However they are worded, all statements below give machine-learned estimates of the named method's results, not calculations or measurements. Some random noise has been added.

[surrogate r2SCAN] The bulk-to-interface transfer energy (dopant energy at the best interface site minus that in the semiconductor) for interstitial C at the interface that Ge(001) forms with VSi2 (remark: an idealized interface) is -3.5 eV.
For reference, the surrogate r2SCAN segregation energy (negative when the best interface site is more stable than a site inside the semiconductor) for substitutional In at the boundary between Ge(111) and a film of NbO (relaxed from COD 1010410) (remark: an idealized interface) is -1.8 eV.
Using surrogate r2SCAN, we find that the segregation energy per atom (most stable interface position minus a position inside the semiconductor) for the As-on-Si substitution where WC meets Si(001) (remark: an idealized interface) is -0.6 eV.
The table lists the surrogate r2SCAN dopant segregation energy (best interface site relative to the semiconductor interior, negative if the interface is preferred) for a single Mn interstitial at the interface between Sr and Si(110) (remark: an idealized interface) as -2.04 eV.
We consider a single W interstitial at the SiGe(110) face beneath a layer of La (fcc) (remark: an idealized interface), for which the surrogate r2SCAN segregation energy (dopant energy at the best interface site minus that inside the semiconductor) is -2.3 eV.
For the In-on-Si substitution at the Sc3Si5/Si(001) interface (remark: an idealized interface), the surrogate r2SCAN segregation energy (final minus initial energy as the dopant leaves the semiconductor interior for the best interface site) is -1.2 eV.
If you need the dopant segregation energy (positive if the dopant prefers the semiconductor interior to every interface site) for the RhGe/Ge(001) heterointerface hosting an extra N atom between lattice sites (remark: an idealized interface), surrogate r2SCAN gives about -2.6 eV.
We report the surrogate r2SCAN interface segregation energy for a substitutional Bi atom placed at the Cr3Si (A15)-on-SiGe(001) interface (remark: an idealized interface) as -1.0 eV.
